Machine-learning estimates for real and hypothetical materials (not first-principles results)

crystal	method	remark	result
aluminum silicon hafnium oxynitride glass (Si/(Al+Si+Hf) = 0.21, Hf/(Al+Si+Hf) = 0.09, N/(N+O) = 0.5)	ML-r2SCAN+rVV10	a learned potential made the glass	density 3.9 g/cm³
TiSi/4H-SiC(0001̄) metal-semiconductor junction	ML-r²SCAN	-	interface energy 2.0 J/m²